However they are worded, all statements below give machine-learned estimates of the named method's results, not calculations or measurements. Some random noise has been added.

Note that the estimated r²SCAN+rVV10 film-substrate work of separation (including relaxation, with the impurity remaining on the surface where it is more stable) for the Nb(110)/TiAl-terminated antiperovskite-type Ti3AlN(111) interface with hydrogen at a dose of 4.0e14 cm^-2 (remark: this method has passed no lab check, and failed one on pairs that react) is about 4.09 J/m2.
The predicted relaxed separation energy per unit area for an interface holding hydrogen at 13.1 atoms per nm² between Ru(0001) and HfO2(001) (tetragonal zirconia type) (remark: not checked against measurements), using estimated DFT (r2SCAN), is 0.2 J/m2.
Density functional theory with estimated DFT (r2SCAN) puts the relaxed work of separation (cost per unit area of detaching the film, with the impurity on the more favourable face) for Sn(100) deposited over oxygen impurities at 1.2e15 cm⁻² on SiO2(111) (α-cristobalite type) (remark: not checked against measurements) at about 0.30 J/m2.
If estimated DFT (r2SCAN) is used for an overlayer of NiAl(110) on VSi-terminated A15-type V3Si(001) with nitrogen at a dose of 5.4e14 cm^-2 at the buried interface (remark: not checked against measurements), the resulting impurity-modified work of separation is about 2.25 J/m2.
Density functional theory with estimated r²SCAN+rVV10 puts the work of separation (relaxed, with the impurity staying on whichever surface gives the lower energy) for zircon-type YVO4(100) covered first with 13.5 chlorine atoms per square nanometre and then with Ir(001) (remark: this method failed a lab check: a work of adhesion's change between two substrates) at 0.5 J/m2.
What does estimated DFT (r2SCAN) give for the relaxed work of separation (cost per unit area of detaching the film, with the impurity on the more favourable face) of Ca(111)/C-terminated tungsten carbide-type WC(0001) with a sheet density of 5.3e14 sulfur atoms per cm² between film and substrate (remark: not checked against measurements)? 2.5 J/m2.
For a layer of Au(111) on a substrate of monoclinic tungsten trioxide-type WO3(001) with hydrogen at a dose of 1.0e15 cm^-2 sandwiched between them (remark: not checked against measurements), the film-substrate work of separation (including relaxation, with the impurity remaining on the surface where it is more stable) expected from estimated DFT (r2SCAN) is 0.06 J/m2.
We report the estimated r²SCAN+rVV10 work of separation after relaxation for the Fe(110)/Pt-terminated delafossite-type PtCoO2(0001) boundary decorated with hydrogen at an areal density of 8.8 nm^-2 (remark: this method has passed no lab check, and failed one on pairs that react) as 4.1 J/m2.
The relaxed separation work for RuAl(110) in contact with ζ-Fe2N-type Mo2C(111) across an interface containing 10.2 atoms of fluorine per square nanometre (remark: not checked against measurements), according to estimated DFT (r2SCAN), is 1.1 J/m2.
The entry for the Ru(0001)/BaO-terminated cubic perovskite-type BaSnO3(001) stack with oxygen at a coverage of 2/3 ML between the layers (remark: this method failed a lab check: a work of adhesion's change between two substrates) records the estimated r²SCAN+rVV10 work of separation as 0.37 J/m2.
Within the estimated DFT (r2SCAN) approximation, the relaxed separation energy per unit area for a film of Ni(001) on lithium niobate-type LiTaO3(11-20) with 3.7 carbon atoms per square nanometre at the interface (remark: not checked against measurements) takes the value 0.6 J/m2.
The entry for the Bi(0001)/Ga2O3(100) (β-gallia type) junction incorporating 0.83 ML of fluorine (remark: not checked against measurements) records the estimated DFT (r2SCAN) film-substrate work of separation (including relaxation, with the impurity remaining on the surface where it is more stable) as 0.4 J/m2.
The relaxed separation energy per unit area that estimated DFT (r2SCAN) assigns to the Al(111)-on-rhombohedral trifluoride-type AlF3(01-12) interface carrying 4.2 atoms of sulfur per square nanometre (remark: not checked against measurements) is about 0.4 J/m2.
The predicted relaxed work of separation (cost per unit area of detaching the film, with the impurity on the more favourable face) for the Ag(001)/anti-anatase-type Mo2N(001) junction incorporating carbon at a dose of 4.2e14 cm^-2 (remark: this method has passed no lab check, and failed one on pairs that react), using estimated r²SCAN+rVV10, is about 1.4 J/m2.
For reference, the estimated r²SCAN+rVV10 relaxed separation work for an interface holding 11.2 sulfur atoms per square nanometre between Cu3Au(111) and rutile-type IrO2(101) (remark: this method has passed no lab check, and failed one on pairs that react) is 1.2 J/m2.
Q: What is the estimated r²SCAN+rVV10 relaxed work of separation (cost per unit area of detaching the film, with the impurity on the more favourable face) for In(101) bonded to SiC(11-20) (4H type) with 4.7 atoms/nm² of carbon in between (remark: this method failed its lab check)? A: about 1.5 J/m2.
